Machine-learning estimates, not calculations

| Formula | Theory | Separation work [J/m²] |
|---|---|---|
| H-phase Ti2AlN(10-10) on top of tetragonal TiH2(112) | ML-estimated r²SCAN+rVV10 | 2.66 |
| cubic ZrIr3(111) on top of AlB2-type ThNi2(0001) | ML-estimated r²SCAN+rVV10 | 4.38 |
| P21 Te2O5(001) on P212121 BaSiO3(001) | ML-estimated r²SCAN+rVV10 | 0.92 |
| polar orthorhombic ZrO2(100) on top of cubic Xe(111) | ML-estimated r²SCAN+rVV10 | 0.22 |